| Compound | Space group | System | Theory | Remark | Result |
|---|---|---|---|---|---|
| Pm-3m Ti3AlN(110) on P-6m2 InSe(0001) | - | - | ML-r²SCAN+rVV10 | this method failed a lab check | work of separation 2.49 J/m^2 |
| hexagonal Ga35Ce2BN38 | P63/m, No. 176 | - | ML-r²SCAN | - | bulk modulus B 188 GPa |
| tetragonal calcium titanate | I4cm, No. 108 | oxygen self-interstitial (O_i) | ML-HSE06 | further charges may be stable | (+1/0) level relative to the valence band maximum 0.86 eV |
| SrCa2SnTe4 | P4/mmm | - | ML-r²SCAN+rVV10 | - | hole effective mass 0.195 mₑ |
| monoclinic TaMnN2 | Cm, No. 8 | (001) surface plane | ML-r²SCAN | - | specific surface energy 1.74 J/m^2 |
| In0.9375Ga0.0625P/AlAs, coherently strained to (001)-oriented GaAs | - | - | ML-HSE06+SOC | this method failed a lab check | conduction band offset (AlAs relative to In0.9375Ga0.0625P) 0.30 eV |
| monoclinic Au4Ga13La2Sr | C2/m, No. 12 | - | ML-r²SCAN | - | bulk modulus B 77 GPa |
| triclinic Sn2TiHfN4 | P1, No. 1 | - | ML-r²SCAN | - | formation enthalpy -0.94 eV per atom |